Machine-learning estimates, not calculations

Task: estimate the ML-HSE06 result for the B_Si-Li_Si pair in α-quartz SiO2 (P3221).
Answer: reaction energy gain for B_Si(-1) + Li_Si(0) → B_Si–Li_Si(-1) 1.86 eV

Q: What does ML-estimated HSE06 give for a Zn_Ge substitution paired with interstitial N in rutile GeO2 (P42/mnm)?
A: The charge-neutral pair binding energy is 3.34 eV.

Task: estimate the ML-predicted HSE06 result for Li on Si's site next to Ti on Si's site in β-Si3N4 (remark: shallow levels aren't counted).
Answer: ε(0/-1) above the valence band maximum 0.82 eV

Q: What does estimated HSE06 give for a complex of a La_Hf substitution and a F atom at an interstitial site in o-HfO2 (Pca21)?
A: The binding energy associated with La_Hf(-1) + F_i(-1) → La_Hf–F_i(-2) is 0.47 eV.

Q: What does ML-predicted HSE06 give for Mg on Mo's site next to a vacancy of Mo in 2H-MoS2 (P63/mmc) (remark: shallow levels aren't counted)?
A: The (-1/-2) level measured from the valence band maximum is 0.77 eV.

Q: What does estimated hybrid DFT (HSE06) give for a pair made of a Be atom occupying a Ga lattice site and a vanadium interstitial defect in hexagonal gallium nitride (remark: shallow levels aren't counted)?
A: The transition level above valence band (+1/0) is 2.61 eV.

Task: estimate the ML-predicted HSE06 result for an extra, interstitial Li atom beside Si substituting for C in diamond (C) (remark: shallow levels aren't counted).
Answer: +1/0 ionization level above the VBM 4.32 eV

Q: What does surrogate HSE06 give for Lu on Ga's site next to interstitial Na in CuAu-I ordered InGaAs2 (P-4m2) (an ordered alloy)?
A: The binding energy for all-neutral constituents is 0.09 eV.

Q: What does ML-HSE06 give for one F atom in an interstitial position in the first coordination shell of P on the Te sublattice in cubic CdTe (remark: shallow levels aren't counted)?
A: The energy of the 0/-2 transition above the valence band top is 0.74 eV.

Task: estimate the estimated HSE06 result for W on Zr's site next to interstitial Li in monoclinic ZrO2 (remark: shallow levels aren't counted).
Answer: transition level above valence band (+2/+1) 3.32 eV

Q: What does surrogate HSE06 give for a single Al atom replacing Zn and F substituting for Se side by side in cubic ZnSe?
A: The binding energy (positive if they attract) (Fermi level at the valence band's top) is -0.2 eV.

Q: What does ML-predicted HSE06 give for a complex of oxygen at a carbon site and a Sc_Si substitution in 4H-SiC?
A: The equilibrium binding energy at the conduction band's bottom is 1.57 eV.